{"formula": "Mg₄MnTe₅", "sg": "I4̄", "xc": "ML-r2SCAN+rVV10, without spin-orbit coupling, averaged at 300 K, over all directions", "direction-averaged hole mass [m₀]": 1.59}
{"formula": "Tl₂Ag₂NpSe₄", "sg": "C2/m", "xc": "ML-r2SCAN+rVV10", "effective mass of holes [m₀]": 1.03}
{"formula": "HfSn(BO₃)₂", "sg": "R3̄", "xc": "ML-r2SCAN, averaged at 300 K, over all directions", "direction-averaged hole mass [m₀]": 2.01}
{"formula": "Na2MnZr2S6", "sg": "C2/m", "xc": "ML-DFT-r2SCAN", "effective mass of holes [m₀]": 6.5}
{"formula": "Ba₄Sb₂S₉", "sg": "C2/c", "xc": "ML-DFT-r2SCAN", "effective mass of holes [m₀]": 3.7}
{"formula": "MgZnF5", "sg": "P21/c", "xc": "ML-r2SCAN+U", "effective mass of holes [m₀]": 7.7}
{"formula": "Sr₃TiGe₂O₉", "sg": "P3̄m1", "xc": "ML-DFT-r2SCAN", "effective mass of holes [m₀]": 1.78}
{"formula": "CaCu₂Te₂", "sg": "R3̄m", "xc": "ML-DFT-r2SCAN", "effective mass of holes [m₀]": 0.36}
{"formula": "rubidium germanium tribromide (RbGeBr₃)", "sg": "R3m", "xc": "ML-r2SCAN+rVV10", "effective mass of holes [m₀]": 0.162}
{"formula": "Ag₂PbGeBr₆", "sg": "R3̄", "xc": "ML-r2SCAN+rVV10", "effective mass of holes [m₀]": 0.75}
{"formula": "Sn(AsS₄)F", "sg": "Pnma", "xc": "ML-DFT-r2SCAN", "effective mass of holes [m₀]": 1.75}
{"formula": "RbK₂Cu₃P₂", "sg": "R3m", "xc": "ML-r2SCAN+rVV10", "effective mass of holes [m₀]": 1.17}